Machine-learning estimates, not calculations

Crystal	Method	Work of separation [J/m²]
Fm-3m Cu(111) on Pm-3m Sc3InN(110)	surrogate r2SCAN+rVV10	2.27
Cmcm NbB(001) on Fm-3m ScSb(100)	surrogate r2SCAN+rVV10	2.32